Surrogate-model predictions

ML-predicted r2SCAN+rVV10 gives a Ti(0001)/BaAg₅(112̄1) junction an ideal work of separation of 2.46 J/m².